Properties predicted by machine learning for materials that may not exist

We ran ML-r²SCAN on Ca7Ag3N2 (Cmmm) and found that its interband ε2 (0.5 eV) is 34.5.
We ran ML-r²SCAN on Y3Bi2S (P-3m1) and found that its interband ε2 (0.5 eV) is 14.3.
We ran ML-r²SCAN on Ta4Mn3Ni (Pmmm) and found that its interband ε2 (0.5 eV) is 37.6.
We ran ML-r²SCAN on SrLaGa3 (P4/mbm) and found that its interband ε2 (0.5 eV) is 35.6.
When Ni5Au (Cmmm) is calculated with ML-r²SCAN, the interband ε2 (0.5 eV) is 74.
We ran ML-r²SCAN on In3Ga3Sn (R-3) and found that its interband ε2 (0.5 eV) is 224.
We ran ML-r²SCAN on SrPt5Si2 (Immm) and found that its interband ε2 (0.5 eV) is 43.7.
When Y6InSn4Pd (Immm) is calculated with ML-r²SCAN+rVV10, the interband ε2 (0.5 eV) is 53.
When Pt3Sn5 (I4/m) is calculated with ML-r²SCAN, the interband ε2 (0.5 eV) is 77.
We ran ML-r²SCAN on Y2Sc2C2N (C2/m) and found that its interband ε2 (0.5 eV) is 5.9.
We ran ML-r²SCAN on L12 LuGa3 and found that its interband ε2 (0.5 eV) is 36.7.
We ran ML-r²SCAN on CaLaOs4 (F-43m) and found that its interband ε2 (0.5 eV) is 75.
We ran ML-r²SCAN on LaYNi2P2 (P-3m1) and found that its interband ε2 (0.5 eV) is 23.4.
We ran ML-r²SCAN on Sc2Ni2Sn (Cmmm) and found that its interband ε2 (0.5 eV) is 50.
We ran ML-r²SCAN on LaTi3Cu5Si3Ni6 (I4/mmm) and found that its interband ε2 (0.5 eV) is 55.
When CaCu2Ga3 (P6/mmm) is calculated with ML-r²SCAN, the interband ε2 (0.5 eV) is 25.2.
When La3Pt2ZnIn3 (P1) is calculated with ML-r²SCAN, the interband ε2 (0.5 eV) is 43.1.
When Mg7Au5 (C2/m) is calculated with ML-r²SCAN, the interband ε2 (0.5 eV) is 105.
We ran ML-r²SCAN on Ta4GaC2P (C2/m) and found that its interband ε2 (0.5 eV) is 48.
When Mg2Ni2V3 (C2/m) is calculated with ML-r²SCAN, the interband ε2 (0.5 eV) is 53.
We ran ML-r²SCAN on Pd2InS3 (P-3m1) and found that its interband ε2 (0.5 eV) is 47.
We ran ML-r²SCAN on Y3Zn2Si2 (P3) and found that its interband ε2 (0.5 eV) is 39.2.
When Ga2BiTePd22 (R3m) is calculated with ML-r²SCAN, the interband ε2 (0.5 eV) is 110.
When Y4Rh7Ge6 (C2/m) is calculated with ML-r²SCAN, the interband ε2 (0.5 eV) is 42.9.
We ran ML-r²SCAN on MgRhTi (Imma) and found that its interband ε2 (0.5 eV) is 53.
We ran ML-r²SCAN on Ba3Ni7Al2 (R-3m) and found that its interband ε2 (0.5 eV) is 68.
When Ag4InAl2 (P3m1) is calculated with ML-r²SCAN, the interband ε2 (0.5 eV) is 101.
We ran ML-r²SCAN+rVV10 on La4SbPSe2 (P2/m) and found that its interband ε2 (0.5 eV) is 12.5.
We ran ML-r²SCAN on Si3TiTe4 (P-43m) and found that its interband ε2 (0.5 eV) is 14.2.
We ran ML-r²SCAN on MnNi2AuC (Amm2) and found that its interband ε2 (0.5 eV) is 52.
When Sr2Ca2Zn3Si5 (P-6m2) is calculated with ML-r²SCAN, the interband ε2 (0.5 eV) is 8.6.
When Ba2MgAu7 (P-4m2) is calculated with ML-r²SCAN, the interband ε2 (0.5 eV) is 55.